| formula | space group | theory | index of refraction (n) |
|---|---|---|---|
| Al<sub>2</sub>CaSe<sub>4</sub> | I-4 | ML-HSE06 | 2.2 |